These calculated values have been blurred a little, so none is exact

When the W_Hf-Y_Zr complex in HfZrO4 in Pc (an ordered alloy) is calculated with approximate HSE06 (remark: some electrons of W_Hf–Y_Zr(-4) may be the host's own; some electrons of W_Hf(-3) may be the host's own), the reaction energy gain for W_Hf(-3) + Y_Zr(-1) → W_Hf–Y_Zr(-4) is -0.78 eV. When tantalum in place of one hafnium atom beside a carbon atom occupying an oxygen site in monoclinic HfO2 in P21/c is calculated with approximate HSE06 (remark: the host may rearrange around C_O–Ta_Hf(+5); C_O–Ta_Hf(+5) may not be converged), the E(+5/+4) − E_VBM is 2.04 eV. We ran approximate HSE06 on a complex of sulfur on the carbon site and a fluorine atom at an interstitial site in 4H-SiC and found that its binding energy (Fermi level at the valence band's top) is -0.97 eV.